Learned estimates of DFT results for known or invented materials (not simulated directly):

When the interchange of one V atom and one Ga atom in Ga1 Mg1 O4 V1 (space group Imma, #74) (charge: 0) is calculated with ML-r²SCAN, the formation energy of a close antisite pair is 0.3 eV.

When Ba4 I6 O1 (space group C2221, #20) is calculated with ML-r²SCAN+rVV10 (remark: without LO-TO splitting), the maximum zone-center phonon frequency (no LO-TO splitting) is 308 cm-1.

We ran ML-r²SCAN on a Fe1 Pt1 Ta1(001) slab (space group Imma, #74) and found that its surface energy is 2.5 J m-2.

When a Sc2 Se1(112) slab (space group Pnma, #62) is calculated with ML-PBEsol, the E_vac − EF is 3.4 eV.

When the Mg interstitial (Mg_i) in Bi7 Nb3 O18 (space group P1, #1) is calculated with ML-DD-RSH-CAM (remark: further charges may be stable), the (+1/0) CTL above the VBM is 3.5 eV.

We ran ML-r²SCAN on an Er2 Ge2 Mg1(110) slab (space group P4/mbm, #127) and found that its surface energy is 1.5 J m-2.

We ran ML-HSE06 on B1 Na1 Se4 Sn1 (space group I-4, #82) and found that its predicted band gap Eg is 2.7 eV.

We ran ML-r²SCAN on a Ge1 Ru1 Se1(111) slab (space group F-43m, #216) and found that its surface energy is 0.8 J m-2.